Machine-learning estimates, not calculations

Fd-3m C(110) on R-3c AlF3(11-20) | ML-r2SCAN+rVV10 | work of separation 0.3 J/m²
I41/amd ScPO4(100) on I41/amd TbPO4(100) | ML-r2SCAN+rVV10 | work of separation 1.8 J/m²
Fm-3m Pt(110) on Fm-3m LaBi(100) | ML-r2SCAN+rVV10 | work of separation 2.9 J/m²
Cmce Ga(111) on P63/mmc K3Sb(10-10) | ML-r2SCAN+rVV10 (remark: this method failed a lab check: work of separation) | work of separation 0.8 J/m²
La(001)/TiSi-ended Ti5Si3(0001) (Mn5Si3 type) | ML-r2SCAN+rVV10 (remark: this method has passed no lab check, and failed one on pairs that react) | work of separation 2.6 J/m²
P6/mmm ThNi2(0001) on Im-3m Nb(110) | ML-r2SCAN+rVV10 | work of separation 4.6 J/m²
Fd-3m LiGa(110) on Fd-3m ScNi2(111) | ML-r2SCAN+rVV10 | work of separation 2.8 J/m²
Fm-3m HfC(100) on Fm-3m La(111) | ML-r2SCAN+rVV10 | work of separation 2.2 J/m²
Pm-3m AuZn(110) on Fm-3m YN(100) | ML-r2SCAN+rVV10 (remark: this method failed a lab check: work of separation) | work of separation 1.4 J/m²
Fm-3m Cu(111) on C2/m Ga4GeO8(20-1) | ML-r2SCAN+rVV10 (remark: this method failed a lab check: work of separation) | work of separation 0.7 J/m²
P6/mmm TaB2(10-11) on Pm-3m YAg(110) | ML-r2SCAN+rVV10 | work of separation 2.7 J/m²
Pm-3m HoRh(111) on Fm-3m LiI(110) | ML-r2SCAN+rVV10 (remark: this method failed a lab check: work of separation) | work of separation 0.9 J/m²
Pm-3m ZrRu(100) on Pm-3m YMg(100) | ML-r2SCAN+rVV10 | work of separation 3.8 J/m²
Fm-3m Pd(111) on P-3m1 ZrTe2(0001) | ML-r2SCAN+rVV10 | work of separation 1.4 J/m²
Pm-3m TmTl(111) on P63/m Ca5P3O12F(0001) | ML-r2SCAN+rVV10 (remark: this method failed a lab check: work of separation) | work of separation 1.4 J/m²
C2/c Cu6Sn5(001) on Pm-3m LaMg(110) | ML-r2SCAN+rVV10 | work of separation 2.2 J/m²
P42/mnm CrO2(110) on P42/mnm MnO2(110) | ML-r2SCAN+rVV10 (remark: this method failed a lab check: work of separation) | work of separation 2.7 J/m²
P63/mmc WS2(0001) on Pmc21 AlInN2(010) [wurtzite (10-10)] | ML-r2SCAN+rVV10 | work of separation 0.6 J/m²
R-3m B(01-12) on F-43m BeSe(110) | ML-r2SCAN+rVV10 | work of separation 1.5 J/m²
I41/amd YSi2(001) on Pm-3n V3Sn(100) | ML-r2SCAN+rVV10 | work of separation 2.9 J/m²
P6/mmm YSi2(10-11) on P-6m2 MoP(10-11) | ML-r2SCAN+rVV10 | work of separation 2.6 J/m²
Pm-3m LaAlO3(110) on Pnma Sb2S3(101) | ML-r2SCAN+rVV10 | work of separation 0.7 J/m²
K(110)/ReB2(11−20) (rhenium diboride type) | ML-r2SCAN+rVV10 (remark: this method has passed no lab check, and failed one on pairs that react) | work of separation 1.4 J/m²
I4/mmm WSi2(101) on Pm-3n V3Ge(100) | ML-r2SCAN+rVV10 | work of separation 4 J/m²
R-3m Ti8C5(01-12) on Fm-3m TbAs(100) | ML-r2SCAN+rVV10 | work of separation 2.3 J/m²
P63/mmc RhTe(10-10) on Pnma CaZrO3(001) | ML-r2SCAN+rVV10 (remark: this method failed a lab check: work of separation) | work of separation 0.6 J/m²
P6222 TaGe2(0001) on P42/mnm SnO2(101) | ML-r2SCAN+rVV10 (remark: this method failed a lab check: work of separation) | work of separation 2.3 J/m²
F-43m BP(111)A on P63/mmc MoS2(0001) | ML-r2SCAN+rVV10 | work of separation 1.1 J/m²
P4/mmm MnIr(112) on P6422 TaSi2(10-10) | ML-r2SCAN+rVV10 | work of separation 4.5 J/m²
Pm-3m ScF3(110) on P-4m2 InGaSb2(100) [zincblende (110)] | ML-r2SCAN+rVV10 | work of separation 0.5 J/m²
P6/mmm CoSn(10-10) on P63/mmc WB2(0001) | ML-r2SCAN+rVV10 | work of separation 4.4 J/m²
I4/mmm TiAl3(101) on I4/mcm Nb5Ge3(110) | ML-r2SCAN+rVV10 | work of separation 4.1 J/m²